Estimates for ideal, clean interfaces

Task: estimate the estimated r2SCAN+rVV10 result for Pm-3m TmIn3(110) on P4/nmm TaMoN(001).
Answer: interfacial work of separation 1.6 J m-2

Q: What does estimated r2SCAN+rVV10 give for I4/m Nb5Te4(100) on Fm-3m Rh(110)?
A: The interfacial work of separation is 1.8 J m-2.

Q: What does estimated r2SCAN+rVV10 give for HfO<sub>2</sub>(001) [P4<sub>2</sub>/nmc] grown on Sr<sub>2</sub>B<sub>2</sub>O<sub>5</sub>(001) [P2<sub>1</sub>/c]?
A: The interfacial work of separation is 1 J m-2.

Q: What does estimated r2SCAN+rVV10 give for P42/mnm Ti2N(110) on P21/m V2O5(001) (remark: this method failed a lab check: work of separation)?
A: The interfacial work of separation is 5.2 J m-2.